Surrogate-model predictions

Within estimated r2SCAN+rVV10, Pm-3m NbIr3(110) on P41212 SiO2(100) (remark: this method failed a lab check: work of separation) is found to have a work of separation W_sep of 2.65 J/m^2.

Within estimated r2SCAN+rVV10, the P63/mmc Ti(0001)/Pnma Ni2Ge(101) interface is found to have a work of separation W_sep of 4.48 J/m^2.

the Fm-3m PaN(111)/P63/mmc Pt2B(10-10) interface was studied in estimated r2SCAN+rVV10, where its work of separation W_sep equals 4.6 J/m^2.

the Pm-3m PrB6(111)/P-3m1 ZrSe2(0001) interface was studied in estimated r2SCAN+rVV10 (remark: this method failed a lab check: work of separation), where its work of separation W_sep equals 0.47 J/m^2.

P-3m1 PtSe2(0001) on Pa-3 SrN2O6(111) was studied in estimated r2SCAN+rVV10 (remark: this method failed a lab check: work of separation), where its work of separation W_sep equals 0.21 J/m^2.

the Fd-3m NdMg2(100)/Fm-3m TiN(100) interface was studied in estimated r2SCAN+rVV10, where its work of separation W_sep equals 1.67 J/m^2.

the Fm-3m NaI(110)/Fd-3m MgAl2O4(110) interface was studied in estimated r2SCAN+rVV10, where its work of separation W_sep equals 0.57 J/m^2.

Within estimated r2SCAN+rVV10, the Cmce CoGe2(111)/I-4 Zr3Te(110) interface is found to have a work of separation W_sep of 4.16 J/m^2.